Machine-learning estimates, not calculations

m-hafnium oxide, Be_Hf-O_i associate; surrogate HSE06; binding energy (positive if they attract) (Be_Hf(0) + O_i(0) → Be_Hf–O_i(0)) 1.93 eV
gallium arsenide (GaAs), Be_Ga-W_Ga associate; surrogate HSE06; binding energy (positive if they attract) (Be_Ga(-1) + W_Ga(+1) → Be_Ga–W_Ga(0)) 0.3 eV
sinoite (disilicon dinitride oxide), interstitial fluorine atom paired with an interstitial vanadium atom; estimated HSE06; binding energy (positive if they attract) (between neutral defects) 5.16 eV
4H-silicon carbide, Al_Si-N_C associate; ML-HSE06; binding energy (positive if they attract) (Al_Si(-1) + N_C(+1) → Al_Si–N_C(0)) 0.96 eV
germanium (Ge), P_Ge-Mn_i associate; estimated HSE06; binding energy (positive if they attract) (P_Ge(+1) + Mn_i(0) + e⁻ → P_Ge–Mn_i(0)) 0.3 eV
alpha-quartz GeO2 in P3121, P on O's site next to S on O's site; ML-predicted HSE06; binding energy (positive if they attract) (P_O(+1) + S_O(0) → P_O–S_O(+1)) 1.15 eV
silicon (Si), Pd_Si-N_i associate; ML-predicted HSE06; binding energy (positive if they attract) (Fermi level at the valence band's top) 0.87 eV
monoclinic zirconia in P2_1/c, F_O-Cr_i associate; surrogate HSE06; binding energy (positive if they attract) (between neutral defects) 0.68 eV